Estimated by a model fitted to DFT

* alpha-germanium, complex formed by vanadium in an interstitial position and potassium in an interstitial position: ML-predicted hybrid DFT (HSE06) association energy (K_i^+ + vanadium_i^0 → (K_i–vanadium_i)^+, positive = bound) 0.33 eV
* baddeleyite-type hafnium oxide, potassium-lutetium pair (K_i–Lu_Hf): ML-predicted hybrid DFT (HSE06) association energy (Lu_Hf^- + K_i^- → (Lu_Hf–K_i)^2-, positive = bound) 0.05 eV
* zinc-blende gallium antimonide, Sn_i migration, 2- charge state: ML-estimated DFT (r2SCAN) migration barrier 0.91 eV
* rhombohedral LaAlO3 (R-3c), P on La's site next to Sr on La's site: ML-hybrid DFT (HSE06) (remark: shallow levels aren't counted) charge-state transition level (3-/-) referenced to the VBM 4.25 eV